Estimates from a network trained on simulations for real and hypothetical materials (not calculations)

Within ML-r²SCAN, monoclinic Ca2ZnCdFe2Pt3O12 (P2_1/c) is found to have a hole mass of 6.3 m_e.
amorphous Y2O3–SiO2–Ta2O5 (36.2 mol% Y2O3, 58.2 mol% SiO2, 5.7 mol% Ta2O5) was studied in an ML model of a learned potential, where its density equals 4.39 g/cm³.
Within ML-r²SCAN, the (0001) surface of InBO3 (P-62c) is found to have a surface energy of 1.17 J/m².
Within ML-HSE06, NaInH3 (P-1) is found to have a predicted band gap of 3.17 eV.
Within ML-r2SCAN+rVV10, monoclinic AgMgSn2As4(001) (P2/m) is found to have a work function of 4.90 eV.
a film of Fm-3m Au(111) on R-3m RbHoSe2(10-14) was studied in ML-r2SCAN+rVV10 with HSE06 band edges (remark: this method failed a lab check; 4f levels left out), where its electron barrier equals 1.22 eV.
Within ML-r2SCAN with HSE06 band edges, the Ge(110)–ScNiGa2 interface (remark: this method failed a lab check) is found to have an electron barrier of 0.39 eV.
Within ML-r²SCAN, the (110) surface of monoclinic Pa9O21(AsO4) (C2) is found to have a surface energy of 0.96 J/m².
Within ML-r²SCAN, monoclinic RbYCd4Te2Se4 (C2) is found to have a hole mass of 0.78 m_e.
triclinic C18H20N4O6 (P-1) was studied in ML-r²SCAN, where its hole mass equals 8.1 m_e.
orthorhombic Mg5Ir2Ag (Pbam) was studied in ML-r²SCAN, where its plasma frequency equals 4.13 eV.
Within ML-r²SCAN, hexagonal BiPt3Ga2(11-21) (P6/mmm) is found to have a work function of 4.59 eV.
Antisite gold on the strontium sublattice (AuSr) in monoclinic SrAu2F8 (P2_1/c) was studied in ML-r2SCAN with HSE06 band edges (remark: further charges may be stable), where its transition level above valence band (0/-1) equals 3.26 eV.
Within ML-r²SCAN, the (001) surface of AgNbOBr4 (C2) is found to have an ionization potential of 6.88 eV.
the interface of InP with Al0.6875Ga0.3125As0.25Sb0.75 on a (001) GaSb substrate was studied in ML-HSE06 + spin-orbit coupling (remark: this method failed a lab check), where its hole barrier from the first layer into the second equals -0.48 eV.
monoclinic ZnSiAsSb(010) (Cc) was studied in ML-r²SCAN, where its surface energy equals 0.67 J/m².
Within ML-r²SCAN, the (121) surface of Mg3Bi4Sn4 (Immm) is found to have a work function of 4.08 eV.
Fm-3m Cu(100) with an I4/mcm Mo5Si3(110) overlayer, fit 2 was studied in ML-r2SCAN+rVV10 (remark: this method failed a lab check), where its work of separation equals 3.72 J/m².
Within ML-r²SCAN, hexagonal Hf4AlReSe5S5 (P6_3) is found to have a hole mass of 1.53 m_e.
amorphous Se68Ge29Sn3 was studied in ML-r2SCAN+rVV10 (remark: a learned potential made the glass), where its density equals 4.20 g/cm³.
hexagonal AgBiO2 (P6_3/mmc) (at 300 kelvin) was studied in ML-r²SCAN, where its isotopically pure lattice thermal conductivity equals 5.5 W/(m K).
Within ML-r²SCAN, Sb in dilute solid solution in body-centered cubic Nb is found to have a heat of solution from its element of -1.06 eV.
Within ML-r²SCAN, InPt2Cu (Cmmm) is found to have a plasma frequency of 6.47 eV.
Within ML-r2SCAN+rVV10 with HSE06 band edges, lithium on the magnesium site (LiMg) in orthorhombic MgHg2S3 (Imm2) (under the most favorable growth conditions for the defect) (remark: further charges may be stable) is found to have a formation energy with Fermi level in mid gap of 0.30 eV.
P-3m1 MgI2(0001) with a P3_121 Te(10-10) overlayer was studied in ML-r2SCAN+rVV10 (remark: this method failed a lab check), where its work of separation equals 0.19 J/m².
MnCMg4 (C2/m) was studied in ML-r²SCAN, where its plasma frequency equals 3.88 eV.
Within ML-r²SCAN, monoclinic Ca3Zn2P4(001) (C2/m) is found to have a work function of 3.92 eV.
Within ML-r²SCAN, ZnH4As2O8 (Fdd2) is found to have a hole mass of 10.5 m_e.
Within ML-HSE06, triclinic Se4H14F2N2O10As2U2 (P-1) is found to have a predicted band gap of 3.39 eV.
the 3C-SiC(100)–Nb3In interface was studied in ML-r2SCAN with HSE06 band edges (remark: this method failed a lab check), where its electron barrier equals 0.38 eV.
Within ML-r2SCAN+rVV10, triclinic C8H5Br3FNO (P-1) is found to have an energy of formation of -0.18 eV per atom.
amorphous H21N19Si60 (mass density 2.031 g cm⁻³) was studied in ML-r²SCAN (remark: a learned potential made the glass), where its static dielectric constant equals 10.4.